Formula & Symmetry & System & Functional & Remark & Result \\
\hline
K5HF4 & P21/m & - & ML-DFT (r2SCAN) & - & bulk elastic modulus 26 GPa \\
HfTe$_2$(0001) [P$\bar{3}$m1] on a BP(110) [F$\bar{4}$3m] substrate & - & - & ML-r²SCAN+rVV10 with HSE06 band edges & this method failed a lab check & n-type Schottky barrier height 1.0 eV \\
Ni-doped Ta at 800 K & - & - & ML-DFT (r2SCAN) & - & Gibbs energy of GB segregation -1.3 eV \\
K$_2$CdZnAs$_2$ & Ibam & cadmium-site chromium, in the growth regime where the defect forms most readily & ML-r²SCAN+rVV10 with HSE06 band edges & further charges may be stable & formation energy ΔE$_f$ with the Fermi level at the center of the bandgap 0.4 eV \\
Mo$_2$C contact to ZnTe(110) & - & - & ML-DFT (r2SCAN) & - & areal energy density of the interface 1.8 J/m² \\
B19 MoPt & - & - & ML-DFT (r2SCAN) & - & bulk elastic modulus 296 GPa \\
Li$_2$(OH)Cl & Pnma & lithium-site manganese & ML-r²SCAN with HSE06 band edges & further charges may be stable & (0/+) level relative to the valence band maximum 5.3 eV \\
Ca$_2$Sc$_3$Pt$_4$ & P2$_1$/c & - & ML-DFT (r2SCAN) & - & ω$_p$ 2.3 eV \\
KCsSe & Pnma & - & ML-r²SCAN and r²SCAN+rVV10 & - & high-frequency dielectric constant ε$_∞$ 3.6 \\
junction between KTa$_{0.75}$Sb$_{0.25}$O$_3$ and KNbO$_3$, strained to KNbO$_3$ (001) & - & - & an ML model of a dielectric-dependent hybrid + SOC & this method failed a lab check & conduction-band edge of KNbO$_3$ above that of KTa$_{0.75}$Sb$_{0.25}$O$_3$ -0.8 eV \\
C$_9$H$_6$CrO$_3$ & I$\bar{4}$ & - & ML-r²SCAN+rVV10 & - & m$_e$* 6 mₑ \\
Ba$_2$TiSiN$_4$ & Pca2$_1$ & - & ML-DD-r²SCANH with spin-orbit coupling & - & predicted band gap E$_g$ 3.6 eV \\